1. K3O6PaRa2 (C2/m): ML-r2SCAN shifted to the HSE06 gap onset of direct absorption at 1 per μm 5.04 eV
2. Cs2Gd3K3Mo10O40Tl2 (P2/c): ML-r2SCAN shifted to the HSE06 gap onset of direct absorption at 1 per μm 4.42 eV
3. Ac2Cs2S6Si (C2/m): ML-r2SCAN+rVV10 shifted to the HSE06 gap onset of direct absorption at 1 per μm 3.77 eV
4. CaMgO8Y4 (P1): ML-r2SCAN+U shifted to the HSE06 gap onset of direct absorption at 1 per μm 5.82 eV
5. Cs2PaRbSe4 (P2/m): ML-r2SCAN+rVV10 shifted to the HSE06 gap onset of direct absorption at 1 per μm 2.48 eV
6. C15H14O2S (P-1): ML-r2SCAN+rVV10 shifted to the HSE06 gap onset of direct absorption at 1 per μm 3.51 eV
7. Mg2O8UW (P-1): ML-r2SCAN+U shifted to the HSE06 gap onset of direct absorption at 1 per μm 3.76 eV
8. Ba2O6PW (C2/m): ML-r2SCAN+U shifted to the HSE06 gap onset of direct absorption at 1 per μm 2.38 eV
9. FH13P2S15Se (C2): ML-r2SCAN+rVV10 shifted to the HSE06 gap onset of direct absorption at 1 per μm 3.60 eV
10. C9H16BNS (Cc): ML-r2SCAN+rVV10 shifted to the HSE06 gap onset of direct absorption at 1 per μm 4.39 eV
11. Ba2N2Np2O11 (P21): ML-r2SCAN shifted to the HSE06 gap onset of direct absorption at 1 per μm 3.48 eV
12. Cl2RbTl (R-3m): ML-r2SCAN+rVV10 shifted to the HSE06 gap onset of direct absorption at 1 per μm 4.78 eV
13. CuMg30O32Sc (Pmmm): ML-r2SCAN+U shifted to the HSE06 gap onset of direct absorption at 1 per μm 5.01 eV
14. HgK2Se2 (P-1): ML-r2SCAN+rVV10 shifted to the HSE06 gap onset of direct absorption at 1 per μm 2.76 eV
15. Br2CaI2Rb2 (I4/mmm): ML-r2SCAN+rVV10 shifted to the HSE06 gap onset of direct absorption at 1 per μm 5.13 eV
16. H12C11N4O4 (P-1): ML-r2SCAN+rVV10 shifted to the HSE06 gap onset of direct absorption at 1 per μm 2.85 eV